Calculated results with some random noise added

Calculations on a tin substitutional on gallium paired with a tellurium substitutional on arsenic in ZB GaAs with approximate hybrid DFT (HSE06) yield a (+2/0) transition level above the valence band of 1 eV. Calculations on a sulfur substitutional on oxygen paired with a tin substitutional on hafnium in monoclinic HfO<sub>2</sub> with approximate hybrid DFT (HSE06) (remark: the host may rearrange around S_O–Sn_Hf(+6); S_O–Sn_Hf(+6) may not be converged; a level of S_O–Sn_Hf may be missing) yield a (+6/+4) transition level above the valence band of 0.43 eV. With approximate hybrid DFT (HSE06), we obtain for C on Si's site next to Cl on C's site in 4H-SiC [P63mc] (remark: C_Si–Cl_C(-1) can rearrange into a lower defect; C_Si–Cl_C can rearrange into a lower defect) an association energy for (C<sub>Si</sub>–Cl<sub>C</sub>)<sup>-1</sup> formed from C<sub>Si</sub><sup>0</sup> + Cl<sub>C</sub><sup>-1</sup> (> 0 is attractive) of 2.64 eV. Calculations on a germanium substitutional paired with a phosphorus substitutional in diamond cubic Si [Fd-3m, no. 227] with approximate hybrid DFT (HSE06) yield an association energy for (Ge<sub>Si</sub>–P<sub>Si</sub>)<sup>+1</sup> formed from Ge<sub>Si</sub><sup>0</sup> + P<sub>Si</sub><sup>+1</sup> (> 0 is attractive) of 0.05 eV. Calculations on silver diffusing interstitially in rutile GeO<sub>2</sub> (q = +2, unpaired electrons: 1) with approximate DFT (r2SCAN) yield a migration barrier along [0 0 1] of 0.29 eV. Calculations on a chlorine substitutional on sulfur in tungstenite (WS<sub>2</sub>) [P6<sub>3</sub>/mmc, no. 194] with approximate hybrid DFT (HSE06) yield a (+1/0) donor level above the valence band of 1.51 eV. With approximate hybrid DFT (HSE06), we obtain for Hf on Al's site next to Hf on Al's site in alpha-Al2O3 [R-3c] a (+2/+1) double donor level above the valence band of 5.21 eV. Calculations on F on O's site next to Mg on Hf's site in HfZrO4 [Pc] (an ordered alloy) with approximate hybrid DFT (HSE06) (remark: the host may rearrange around Mg_Hf(0)) yield an association energy for neutral pair from neutral constituents (> 0 is attractive) of 5.05 eV.